Values estimated by a neural network for possibly hypothetical materials (not simulated directly).

With ML-r²SCAN+rVV10, we obtain for monoclinic Pb2CuI6 (C2/c) an electron effective mass of 6.2 m₀.
With ML-r²SCAN+U, we obtain for Mn3VW3O8 (Pc) an electron effective mass of 0.66 m₀.
With ML-r²SCAN, we obtain for monoclinic Na4CaTeO6 (C2) an electron effective mass of 0.48 m₀.
Calculations on orthorhombic Ca3BiO3Cl3 (Pnma) with ML-r²SCAN yield an electron effective mass of 4.1 m₀.
Calculations on triclinic Y6LiSi2S14 (P1) with ML-r²SCAN yield an electron effective mass of 5.9 m₀.
With ML-r²SCAN, we obtain for BaTcF6 (R-3m) an electron effective mass of 15.4 m₀.
With ML-r²SCAN+U, we obtain for CuHf(SO4)3 (Cc) an electron effective mass of 19.9 m₀.
With ML-r²SCAN+U, we obtain for monoclinic Rb2Ni2SeO6 (C2/m) an electron effective mass of 0.63 m₀.
Calculations on rhombohedral RbScS2 (R-3m) with ML-r²SCAN+rVV10, without spin-orbit coupling, over all directions yield an electron effective mass of 0.68 m₀.
Calculations on monoclinic CuNpCl5 (C2/c) with ML-r²SCAN+U+rVV10 yield an electron effective mass of 10.9 m₀.
With ML-r²SCAN+U, we obtain for tetragonal CuCoCrO4 (P4122) an electron effective mass of 3.0 m₀.
With ML-r²SCAN+rVV10, we obtain for orthorhombic Ca3AlP3 (Cmce) an electron effective mass of 0.54 m₀.
Calculations on triclinic Fe2Te10H4SO7 (P1) with ML-r²SCAN+rVV10 yield an electron effective mass of 1.06 m₀.
Calculations on monoclinic Sr5Ca10S12O3 (C2/m) with ML-r²SCAN yield an electron effective mass of 0.58 m₀.
Calculations on monoclinic BSbO3 (P21/c) with ML-r²SCAN+rVV10 yield an electron effective mass of 1.29 m₀.
Calculations on monoclinic Cs2ZnZrSe4 (P2/m) with ML-r²SCAN yield an electron effective mass of 0.50 m₀.
With ML-HSE06 with spin-orbit coupling where it matters, over all directions, we obtain for NaInSe2 (C2/c) (carriers: electrons) an electron effective mass of 0.242 m₀.
Calculations on triclinic C30H28Cu2N6O12 (P-1) with ML-r²SCAN+rVV10 yield an electron effective mass of 14.7 m₀.
With ML-r²SCAN, we obtain for triclinic Ba2LuZrBi2HO8 (P-1) an electron effective mass of 0.78 m₀.
With ML-r²SCAN+rVV10, we obtain for orthorhombic Cs2K2IrO4 (Pna21) an electron effective mass of 17.6 m₀.
With ML-r²SCAN+U, we obtain for rhombohedral Sr2Ni(BO3)2 (R-3m) an electron effective mass of 7.7 m₀.
With ML-r²SCAN+U+rVV10, we obtain for InCrSbF6 (P1) an electron effective mass of 1.32 m₀.
With ML-r²SCAN+U, we obtain for CaMgGaO4F (C2/c) an electron effective mass of 0.65 m₀.
With ML-r²SCAN+rVV10, we obtain for triclinic Ni(OH)2 (nickelous hydroxide) (P-1) an electron effective mass of 0.75 m₀.
With ML-r²SCAN+rVV10, we obtain for ZnGe4Se5 (R3m) an electron effective mass of 0.29 m₀.
With ML-r²SCAN+U, we obtain for CaMg2Ni3Pd3O12 (Pmm2) an electron effective mass of 1.04 m₀.
With ML-r²SCAN+rVV10, we obtain for CaCO3·H2O (P31) an electron effective mass of 0.81 m₀.
With ML-r²SCAN, we obtain for rhombohedral Ba2HgZn3F12 (R-3m) an electron effective mass of 0.69 m₀.
Calculations on monoclinic Rb6U3Cu4Ag2Te12 (C2/m) with ML-r²SCAN+rVV10, without spin-orbit coupling, over all directions yield an electron effective mass of 3.6 m₀.
With ML-r²SCAN+U, we obtain for monoclinic Co3OF5 (Pm) an electron effective mass of 24.9 m₀.
With ML-r²SCAN+U, we obtain for NbP2O7 (P-1) an electron effective mass of 4.5 m₀.
Calculations on triclinic C21H12F3NO3 (P-1) with ML-r²SCAN+rVV10 yield an electron effective mass of 8.1 m₀.